Predictions of a model fitted to DFT for known or invented materials

[ML-DFT-r2SCAN] Be2Ca intermetallic (space group P63/mmc): interband imaginary permittivity ε″ at 1.5 eV = 16.7